SnNi2 (space group Imma), (121) surface by ML-r²SCAN+rVV10 -> surface energy γ 1.56 J/m²
trigonal Ta10Mn5GaPd4Ru8(11-21) surface (space group P-3m1) by ML-DFT-r2SCAN -> surface energy γ 2.57 J/m²
orthorhombic ordered BiOI0.75Cl0.25(111) surface (space group Amm2) by ML-DFT-r2SCAN -> surface energy γ 0.29 J/m²
orthorhombic In3PO7(310) surface (space group C222_1) by ML-DFT-r2SCAN -> surface energy γ 1.11 J/m²